Machine-learning estimates, not calculations

the cubic HfRu(100)/tetragonal InGaP2(112) [zincblende (110)] interface was studied in surrogate r2SCAN+rVV10 (remark: this method failed a lab check: work of separation), where its work of separation W_sep equals 3.5 J/m^2.
P63/mmc Tm(0001) on Pm-3m RuAl(110) was studied in surrogate r2SCAN+rVV10, where its work of separation W_sep equals 3.9 J/m^2.
Within surrogate r2SCAN+rVV10, the tetragonal BaAu2O4(100)/tetragonal ThSiO4(110) interface is found to have a work of separation W_sep of 1.9 J/m^2.
the monoclinic TaAs2(10-1)/trigonal Ti3O(0001) interface was studied in surrogate r2SCAN+rVV10, where its work of separation W_sep equals 3.3 J/m^2.
Within surrogate r2SCAN+rVV10, Fm-3m Co2FeAl(110) on Fm-3m InTe(111) is found to have a work of separation W_sep of 1.8 J/m^2.
Within surrogate r2SCAN+rVV10, the cubic YPd3(111)/cubic CoAl(100) interface is found to have a work of separation W_sep of 3.9 J/m^2.
Within surrogate r2SCAN+rVV10, the cubic TmMg(100)/cubic GaAs(110) interface (remark: this method failed a lab check: work of separation) is found to have a work of separation W_sep of 2.4 J/m^2.
Within surrogate r2SCAN+rVV10, P63/mmc Er(10-10) on Fd-3m LaRh2(100) is found to have a work of separation W_sep of 3.5 J/m^2.